Surrogate-model predictions

Compound & Theory & Remark & Work of separation [J/m²] \\
\hline
Fd-3m ZrMo2(110) on R-3c Ti2O3(01-12) & surrogate r²SCAN+rVV10 & - & 2.65 \\
monoclinic HfZrO$_4$(001) [ferroelectric hafnia (100)] covered by orthorhombic LiB$_3$O$_5$(100) & surrogate r²SCAN+rVV10 & - & 1.1 \\
Ni(001) on bixbyite-type Y$_2$O$_3$(110) & surrogate r²SCAN+rVV10 & this method failed a lab check: a work of adhesion's change between two substrates & 1.66 \\
tetragonal NbRu(101) covered by MAX-phase Zr$_2$InN(0001) & surrogate r²SCAN+rVV10 & - & 4.4 \\